Within ML-DFT-r2SCAN, orthorhombic As2CaRh3 (Fmm2) is found to have a plasma frequency of 2.91 eV.

Within ML-DFT-r2SCAN, rhombohedral Al3CuIn3Sc2Zr4 (R3m) is found to have a plasma frequency of 2.39 eV.

tetragonal WZn (P4/mmm) was studied in ML-DFT-r2SCAN, where its plasma frequency equals 5.62 eV.

Within ML-DFT-r2SCAN, Sc2ZnGa2Pd11 (P-3m1) is found to have a plasma frequency of 3.73 eV.

Within ML-DFT-r2SCAN, rhombohedral Pb3S6Se6SnV3 (R3) is found to have a plasma frequency of 0.82 eV.

Sr4ZnCr2Si4 (C2) was studied in ML-DFT-r2SCAN, where its plasma energy in r2SCAN equals 1.52 eV.

orthorhombic CrHf2Sb2Zr3 (Amm2) was studied in ML-r²SCAN, from the Fermi surface, where its mean plasma frequency equals 2.33 eV.

Within ML-DFT-r2SCAN, tetragonal Au2InMg9Pt9Ta2 (I-4m2) is found to have a plasma frequency of 3.55 eV.

Within ML-DFT-r2SCAN, tetragonal Ba4YZn5 (P4/mmm) is found to have a plasma frequency of 3.87 eV.

cubic Au17Mg3Ni3Tm (Fm-3m) was studied in ML-DFT-r2SCAN, where its plasma frequency equals 4.51 eV.

monoclinic Cr6S3SeTe8 (C2/m) was studied in ML-DFT-r2SCAN, where its plasma frequency equals 2.47 eV.

tetragonal Ag4Al18In11Mn (P42/mnm) was studied in ML-DFT-r2SCAN, where its plasma frequency equals 4.31 eV.

tetragonal CoSc2Si (P4/mmm) was studied in ML-DFT-r2SCAN, where its plasma frequency equals 3.67 eV.

Within ML-DFT-r2SCAN, Th2Sc3Ga2Cu10Au2 (P63/mmc) is found to have a plasma frequency of 2.90 eV.

Within ML-DFT-r2SCAN, rhombohedral AuGa4Ge2Sc (R-3m) is found to have a plasma frequency of 4.59 eV.

rhombohedral C3PZr4 (R-3m) was studied in ML-DFT-r2SCAN, where its plasma frequency equals 3.70 eV.